A fitted model's guesses for real and hypothetical materials

[ML-r2SCAN meta-GGA] RePt4Ni4(114) (I4/mmm): Ead of F using r²SCAN = -0.8 eV